Estimates for ideal, clean interfaces

Crystal  Theory  Remark  Work of separation [J/m^2]
P6/mmm YSi2(10-10) on P42/mnm RuO2(110)  ML-estimated r2SCAN+rVV10  -  3.1
cubic Rh(110) on orthorhombic Ir2Si(010)  ML-estimated r2SCAN+rVV10  -  4.6
tetragonal HgI2(001) on orthorhombic RbO(001)  ML-estimated r2SCAN+rVV10  -  0.3
C2/c Cu6Sn5(100) on Fm-3m Rh(111)  ML-estimated r2SCAN+rVV10  -  3.2
Pm-3n V3Sn(111) on Fd-3m NdMg2(111)  ML-estimated r2SCAN+rVV10  -  2.9
cubic LuIr2(110) on cubic CoSb3(110)  ML-estimated r2SCAN+rVV10  this method failed a lab check: work of separation  3.1
I4/mcm Fe2B(001) on Pm-3m TiRu(111)  ML-estimated r2SCAN+rVV10  -  4.4
monoclinic Cu6Sn5(001) on cubic Nb3Pt(100)  ML-estimated r2SCAN+rVV10  -  3.4